Task: estimate the ML-r2SCAN+U shifted to the HSE06 gap result for Sr₂NdFe₂AlO₇ in Ima2.
Answer: refractive index n (λ → ∞) 1.98

Task: estimate the ML-r2SCAN shifted to the HSE06 gap result for Ag₃SrF₇ in Cm.
Answer: refractive index n (λ → ∞) 2.16

Task: estimate the ML-r2SCAN+U shifted to the HSE06 gap result for BaGaTaO₅ in C2/c.
Answer: refractive index n (λ → ∞) 1.94

Q: What does ML-r2SCAN+rVV10 shifted to the HSE06 gap give for Cs₂In₂Cu₂Ge₄Se₉ in Cmcm?
A: The refractive index n (λ → ∞) is 2.77.

Task: estimate the ML-r2SCAN+rVV10 shifted to the HSE06 gap result for C₄H₆FN₃Zn in I4̄2d.
Answer: refractive index n (λ → ∞) 1.63

Task: estimate the ML-r2SCAN shifted to the HSE06 gap + spin-orbit coupling result for K₁₆U₈PdPb₇O₄₈ in P2₁.
Answer: refractive index n (λ → ∞) 2.09

Task: estimate the ML-r2SCAN+U shifted to the HSE06 gap result for Ca₂NiInO₅ in P2₁.
Answer: refractive index n (λ → ∞) 2.20

Task: estimate the ML-r2SCAN shifted to the HSE06 gap result for Bi₈V₇MoO₃₂ in C2.
Answer: refractive index n (λ → ∞) 2.34

Q: What does ML-r2SCAN+U shifted to the HSE06 gap give for Ti₄O₇ in P1̄?
A: The refractive index n (λ → ∞) is 2.59.

Q: What does ML-r2SCAN shifted to the HSE06 gap give for Fr₂RhF₈ in C2/m?
A: The refractive index n (λ → ∞) is 1.63.

Task: estimate the ML-r2SCAN+rVV10 shifted to the HSE06 gap result for K2ZrS3 in C2/m.
Answer: refractive index n (λ → ∞) 2.27

Task: estimate the ML-r2SCAN shifted to the HSE06 gap + spin-orbit coupling result for C₆H₁₆Cl₄O₂Pb in P1.
Answer: refractive index n (λ → ∞) 1.72